Estimated by a model fitted to DFT

compound & system & method & remark & location of ε(-3/-5) above the valence band edge [eV] \\
\hline
α-Al2O3 & C on Al's site next to interstitial C & surrogate HSE06 & shallow levels aren't counted & 7.42 \\